Quick answer: the rubidium vanadium telluride Rb3V3Te11 has a room-temperature ML-estimated volume per atom of 32 Å³.